# Learned estimates of DFT results for possibly hypothetical materials (not calculations)

| Crystal | Symmetry | Case | Theory | Energy of formation [eV] |
|---|---|---|---|---|
| Hf3Li8Cu | R3m | neutral Cu vacancy, Cu-rich | ML-r²SCAN | 1.03 |
| Pd$_9$Zn$_6$Si$_{10}$ | R3m, rhombohedral | neutral Pd vacancy defect (Vac$_{Pd}$), in the palladium-rich limit | ML-r²SCAN | 1.33 |
| Pb$_2$HfZrO$_6$ | R3, rhombohedral | neutral Hf vacancy defect (Vac$_{Hf}$), in the hafnium-rich limit | ML-r²SCAN | 13.88 |
| Ni$_4$Cu$_4$GaF$_7$ | P4/mmm, tetragonal | neutral Cu vacancy defect (Vac$_{Cu}$), in the copper-rich limit | ML-r²SCAN | -0.17 |
| Ti$_3$HfTa$_2$Ru$_6$ | Cmcm, orthorhombic | neutral Ru vacancy defect (Vac$_{Ru}$), in the ruthenium-rich limit | ML-r²SCAN | 1.82 |
| CuTl$_3$Se$_5$ | P1, triclinic | neutral Cu vacancy defect (Vac$_{Cu}$), in the copper-rich limit | ML-r²SCAN+rVV10 | 0.81 |
| BaLaRhPd | Pmmn | neutral Pd vacancy, Pd-rich | ML-r²SCAN | 1.45 |
| magnesium metasilicate | Pnma, orthorhombic | neutral Mg vacancy defect (Vac$_{Mg}$), in the magnesium-rich limit | ML-r²SCAN | 9.05 |
| C$_{20}$H$_{24}$PtN$_{18}$O$_8$ | I-4m2, tetragonal | neutral H vacancy defect (Vac$_{H}$), in the hydrogen-rich limit | ML-r²SCAN+rVV10 | 1.58 |
| Sr$_3$P$_2$S$_8$ | P2$_1$/c, monoclinic | neutral S vacancy defect (Vac$_{S}$), in the sulfur-rich limit | ML-r²SCAN+rVV10 | 1.40 |
| Ta$_2$Ir | I4/mcm, tetragonal | neutral Ta vacancy defect (Vac$_{Ta}$), in the tantalum-rich limit | ML-r²SCAN | 3.13 |
| Co$_2$O | Pn-3m, cubic | neutral O vacancy defect (Vac$_{O}$), in the oxygen-rich limit | ML-r²SCAN | 2.56 |
| Sr$_3$Pd$_4$As$_4$ | Pmmm, orthorhombic | neutral Sr vacancy defect (Vac$_{Sr}$), in the strontium-rich limit | ML-r²SCAN | 4.06 |
| NiGaIO6 | P-31c | neutral O vacancy, O-rich | ML-r²SCANh | 2.20 |
| Ag$_2$NiO$_2$ | C2/m, monoclinic | neutral O vacancy defect (Vac$_{O}$), in the oxygen-rich limit | ML-r²SCAN | 1.91 |
| U₂FeSe₅ | C2/c | V_Fe× center, Fe-rich | ML-r²SCAN | 0.39 |
| NbMoB$_2$ | Pnma, orthorhombic | neutral Nb vacancy defect (Vac$_{Nb}$), in the niobium-rich limit | ML-r²SCAN | 3.28 |
| CoNb3S6 | P6322 | neutral Nb vacancy, Nb-rich | ML-r²SCAN | 5.28 |
| weberite strontium pyroantimonate | - | neutral Sb vacancy defect (Vac$_{Sb}$), in the antimony-rich limit | ML-r²SCAN | 11.19 |
| Ba$_8$CrHf$_3$Ta$_4$O$_{24}$ | P4/mmm, tetragonal | neutral O vacancy defect (Vac$_{O}$), in the oxygen-rich limit | ML-r²SCAN | 6.62 |
| PbV4O12 | C2 | neutral O vacancy, O-rich | ML-r²SCAN | 1.02 |
| BiSc$_3$O$_6$ | Pbcm, orthorhombic | neutral Bi vacancy defect (Vac$_{Bi}$), in the bismuth-rich limit | ML-r²SCAN+rVV10 | 4.81 |
| Be$_{49}$C$_{17}$P$_{10}$ | Cm, monoclinic | neutral P vacancy defect (Vac$_{P}$), in the phosphorus-rich limit | ML-r²SCAN | 4.08 |
| CuInTeS | I2$_1$2$_1$2$_1$, orthorhombic | neutral S vacancy defect (Vac$_{S}$), in the sulfur-rich limit | ML-r²SCAN | 2.29 |
| K3Ce2AcSe6 | P-31c | neutral K vacancy, K-rich | ML-r²SCAN+rVV10 | 2.32 |
| Fe7Rh2Al | P4/mmm | neutral Rh vacancy, Rh-rich | ML-r²SCAN | 2.21 |
| SmAuIn | P-62m, hexagonal | neutral In vacancy defect (Vac$_{In}$), in the indium-rich limit | ML-r²SCAN | 1.95 |
| Gd$_2$ZnTe$_4$ | Cmce, orthorhombic | neutral Te vacancy defect (Vac$_{Te}$), in the tellurium-rich limit | ML-r²SCAN | 2.72 |
| KMg$_4$Mn$_6$O$_{15}$ | Im-3m, cubic | neutral O vacancy defect (Vac$_{O}$), in the oxygen-rich limit | ML-r²SCAN | 3.45 |
| Na$_7$BiS$_2$ | I4$_1$md, tetragonal | neutral S vacancy defect (Vac$_{S}$), in the sulfur-rich limit | ML-r²SCAN+rVV10 | 4.44 |
| Cd$_2$TeSe | P3m1, trigonal | neutral Cd vacancy defect (Vac$_{Cd}$), in the cadmium-rich limit | ML-r²SCAN+rVV10 | 2.72 |
| Ba$_3$Zr$_4$Mn$_2$O$_{13}$ | Fdd2, orthorhombic | neutral Ba vacancy defect (Vac$_{Ba}$), in the barium-rich limit | ML-r²SCAN | 5.94 |